Rough figures, taken from calculations and perturbed at random.

Result for substitutional Be on the B site neighboring substitutional Be on the B site in h-BN (P63/mmc), approximate HSE level, binding energy for neutral defects (positive if bound): 1.30 eV.
Q: What is the approximate HSE binding energy for neutral defects (positive if bound) for Be on Ga's site next to Zn on Ga's site in CuAu-I ordered InGaAs2 (P-4m2, an ordered alloy)? A: about -0.3 eV.
Question: For O in an interstitial position neighboring a Si-on-N antisite in β-Si3N4 (remark: Si_N–O_i can rearrange into a lower defect), what is the binding energy for neutral defects (positive if bound) in approximate HSE? Answer: about 3.98 eV.
Checked the approximate HSE binding energy for neutral defects (positive if bound) for substitutional Sc on the Al site neighboring substitutional Ge on the Al site in AlN and got about 0.7 eV.
Going by approximate HSE, the binding energy for neutral defects (positive if bound) for substitutional C on the N site neighboring substitutional Al on the Si site in beta-Si3N4 should be about 0.92 eV.
The value we adopt for the approximate HSE binding energy for neutral defects (positive if bound) of Li in an interstitial position neighboring substitutional Sr on the Hf site in baddeleyite-type HfO2 (remark: the host may rearrange around Sr_Hf(0)) is about 4.58 eV.
Note that the approximate HSE binding energy for neutral defects (positive if bound) for a Zn vacancy defect neighboring substitutional S on the O site in ZnO (remark: S_O–v_Zn can rearrange into a lower defect) is 1.99 eV.
Approximate HSE predicts the binding energy for neutral defects (positive if bound) for substitutional Ca on the Ga site neighboring substitutional C on the O site in beta-Ga2O3 (C2/m) to be 2.1 eV.
Estimated binding energy for neutral defects (positive if bound) for substitutional N on the O site neighboring substitutional F on the O site in zircon (ZrSiO4) (approximate HSE): 3.9 eV.
The binding energy for neutral defects (positive if bound) that approximate HSE assigns to substitutional P on the Si site neighboring substitutional B on the Si site in 3C-SiC is about 2.27 eV.
The predicted binding energy for neutral defects (positive if bound) for Cu in an interstitial position neighboring substitutional Sr on the Hf site in monoclinic HfO2 (remark: the host may rearrange around Sr_Hf(0)), using approximate HSE, is 6.3 eV.
Applied to substitutional Li on the Ga site neighboring substitutional Al on the Ga site in β-Ga2O3 (C2/m), approximate HSE gives the binding energy for neutral defects (positive if bound) as 0.12 eV.
